an ML model of a learned potential gives Al2O3-SiO2-TiO2 glass (molar ratio 37:53.4:9.6) a density of 2.59 g/cm³.